crystal, space group, system, theory, remark, result
CaMgZn2Te2S2, Pmn21, -, ML-r2SCAN+rVV10, -, bulk modulus B0 48 GPa
(O2)BiF6, P-1, -, ML-r2SCAN+rVV10, -, enthalpy of formation -1.4 eV per atom
MgGa2GeN4, I-42m, interstitial N, "an ML model of the study of a defect (r2SCAN, against HSE06's band edges)", further charges may be stable, "formation energy of the defect with the Fermi level at mid-gap, under growth conditions that favour it 5.1 eV"
Sc2NiGa2, Amm2, -, ML-r2SCAN meta-GGA, -, enthalpy of formation -0.6 eV per atom
BSCl, P321, (10-11) surface, ML-r2SCAN+D4, -, E_vac − E_VBM 6.7 eV
SrZn4Se5, P213, temperature: 300, ML-r2SCAN+rVV10, -, "isotropic average of the lattice thermal conductivity tensor at 300 K without isotopic disorder (phonon Boltzmann equation, r2SCAN meta-GGA) 1.5 W/(m K)"
CdF2·H2O, C2, -, ML-r2SCAN+rVV10, -, me* 0.5 m0
barium fluorozirconate, R-3m, -, ML-r2SCAN meta-GGA, -, me* 8 m0